Estimates, from a fitted model

Columns: ML-estimated highest phonon frequency [cm⁻¹]; ML-estimated melting point [K]; ML-estimated polycrystalline shear modulus [GPa]; ML-estimated bulk modulus [GPa]; ML-estimated coefficient of thermal expansion [10⁻⁶/K]
Nd2S5 [Cmcm, no. 63], 417 1544 35.2 67 13.9
AsFeWO7, 1057 1250 38.7 82 5.2
CsCoTe2 [P21/c, no. 14], 249 1012 10.4 20.9 23.8
Al2Mn3Ge3O12, 877 1764 85 172 6.3
GeBi2Se4 [R-3m, no. 166], 190 922 22.1 44.4 17.4
Cs4Al3H13, 1704 585 6.5 10.4 28.9
Be0.24Zn0.76O, 731 1988 61 157 6.1
Mo8Cu2O21, 880 1389 64 160 9.1
K0.97Ca0.02FeMn0.03Zn0.01S1.98, 410 1136 11.9 28.5 20.7
MgH6Pb4S2O14, 2498 843 20.1 41.8 17.9
Cr1.69Ga0.31O3, 696 2275 104 226 7.1
Fe2.11V0.89O4, 711 1658 45.2 145 9.8
V0.92W0.08O2, 822 1697 75 187 10.9
Ce2Co2O7, 658 1918 75 184 8.5
TiP0.04N0.96Br, 688 1345 29.3 42.8 14.6
Na9HfTa3Te14, 244 1008 9.4 18.4 26.9